A fitted model's guesses for real and hypothetical materials (not calculations)

When a trigonal Pr2O2Se(0001)/trigonal Te(10-10) heterostructure is calculated with ML-r2SCAN+rVV10 with HSE06 band edges (remark: 4f levels left out), the valence offset (film less substrate) is -0.45 eV.
When a rock-salt CdO(100)/tetragonal Pb2ZrTiO6(100) [perovskite (110)] heterostructure is calculated with ML-r2SCAN+rVV10 with HSE06 band edges, the valence offset (film less substrate) is -0.44 eV.
When a rhombohedral Al2O3(01-12)/cubic C(100) heterostructure, fit 3 is calculated with ML-r2SCAN+rVV10 with HSE06 band edges, the valence offset (film less substrate) is -3.61 eV.
We ran ML-r2SCAN+rVV10 with HSE06 band edges on P42/nmc ZrO2(100) on F-43m SiGe(110) and found that its valence offset (film less substrate) is -4.55 eV.